Machine-learning estimates, not calculations

surrogate HSE06 predicts that a vacant Hf site beside Lu substituting for Hf in baddeleyite-type HfO2 (remark: shallow levels aren't counted) has a ε(-3/-5) referenced to the valence band edge of 2.39 eV.
estimated HSE06 predicts that the C_Si-Sc_C complex in β-SiC (remark: shallow levels aren't counted) has a transition level above valence band (+2/+1) of 0.55 eV.
surrogate HSE06 predicts that substitutional Ta on the Zn sublattice beside Na replacing a Zn atom in zinc-blende ZnS in F-43m (remark: shallow levels aren't counted) has a ε(0/-1) referenced to the valence band edge of 3.29 eV.
ML-estimated HSE06 gives Sr on Si's site next to interstitial Na in α-quartz SiO2 (remark: shallow levels aren't counted) a transition level above valence band (+1/0) of 1.64 eV.
ML-estimated HSE06 gives one S atom in place of a host O atom and Mg at a site normally held by Cu side by side in cuprite Cu2O (remark: shallow levels aren't counted) a +1/0 charge-state transition energy above the VBM of 1.56 eV.
ML-predicted HSE06 gives Sc on Ga's site next to interstitial Cu in wurtzite GaN in P63mc (remark: shallow levels aren't counted) a thermodynamic charge transition level (+1/-1) from the valence band of 3.08 eV.
ML-estimated HSE06 gives Li replacing a W atom beside Al replacing a W atom in bulk 2H-WSe2 (remark: shallow levels aren't counted) a transition level above valence band (0/-1) of 0.37 eV.
ML-predicted HSE06 predicts that zinc substituting for indium paired with a copper interstitial in bixbyite In2O3 (remark: shallow levels aren't counted) has a transition level above valence band (+1/0) of 2.04 eV.
ML-HSE06 predicts that a single Mo atom replacing Ge paired with P occupying one Ge site at nearest-neighbour distance in rutile GeO2 in P42/mnm (remark: shallow levels aren't counted) has a position of the +3/+2 level above the VBM of 1.93 eV.
ML-HSE06 predicts that a nearest-neighbor pair of a H_i interstitial and silver at a carbon site in cubic diamond (C) (remark: shallow levels aren't counted) has a -1/-2 charge-state transition energy above the VBM of 3.39 eV.
surrogate HSE06 predicts that a complex of an interstitial Fe atom and Be at a site normally held by Ga at nearest-neighbour separation in beta-Ga2O3 (remark: shallow levels aren't counted) has a ε(+1/0) above the valence band maximum of 2.75 eV.
ML-estimated HSE06 gives gallium on the boron site paired with gallium on the boron site in bulk hexagonal BN (remark: shallow levels aren't counted) a transition level above valence band (0/-1) of 4.86 eV.
surrogate HSE06 predicts that a complex of substitutional Be on the Al sublattice and a N atom at an interstitial site in α-Al2O3 (remark: shallow levels aren't counted) has a transition level above valence band (+1/0) of 2.26 eV.
surrogate HSE06 gives Fe on Ga's site next to Sn on Ga's site in cubic GaAs (remark: shallow levels aren't counted) a thermodynamic charge transition level (+1/0) from the valence band of 0.22 eV.
ML-predicted HSE06 predicts that gallium replacing a silicon atom next to strontium replacing a silicon atom in hafnon (HfSiO4) (remark: shallow levels aren't counted) has a (-2/-3) level measured from the valence band maximum of 2.78 eV.
surrogate HSE06 gives a complex of Y occupying one Zn site and O on the Ga sublattice at nearest-neighbour separation in crystalline InGaZnO4, with Ga and Zn ordered in rows (remark: shallow levels aren't counted) a E(+1/0) − E_VBM of 2.12 eV.